Approximate values from a learned model for known or invented materials (not calculations)

Crystal, Symmetry, System, Method, Migration barrier [eV]
CdMg4Se5, I-4m2, "Mg_i migration, ion charge: 2, path: the easiest", ML-r2SCAN on a learned potential's paths, 0.82
Sr2Hf7O16, R-3, "strontium vacancy (V_Sr) diffusion, ion charge: 2, path: the easiest", ML-r2SCAN on a learned potential's paths, 1.42
C6H6F4N2O3, Cm, "F_i migration, ion charge: -1, path: the easiest", ML-HSE06 on a learned potential's paths, 0.43
Pr2Be26Si7P28, C222, "Be migration by the interstitial mechanism, charge: 3, path: the easiest", ML-HSE06 on a learned potential's paths, 0.71
Ba4N5, Pbam, "barium vacancy (V_Ba) diffusion, path: the easiest", ML-r2SCAN on a learned potential's paths, 0.88
Sb2S3, Pnma, "S_i migration, ion charge: 1, path: the easiest", ML-HSE06 on a learned potential's paths, 0.44
Au3Al, Pmmn, "Au migration by the interstitial mechanism, path: the easiest", ML-r2SCAN on a learned potential's paths, 0.06
Nb4GeB2P, P-6m2, "P migration by the vacancy mechanism, path: the easiest", ML-r2SCAN on a learned potential's paths, 2.46
Mg2Sb2AsW, P6_3/mmc, "As_i migration, path: the easiest", ML-r2SCAN on a learned potential's paths, 0.59
MgIn2SnAs4, Pmn2_1, "magnesium vacancy (V_Mg) diffusion, ion charge: 2, path: the easiest", ML-HSE06 on a learned potential's paths, 1.53
MnSn3S6, P2_1/m, "sulfur vacancy (V_S) diffusion, ion charge: -2, path: the easiest", ML-r2SCAN on a learned potential's paths, 0.85
MnO, P6_3mc, "oxygen vacancy (V_O) diffusion, ion charge: -2, path: the easiest", ML-r2SCAN on a learned potential's paths, 1.15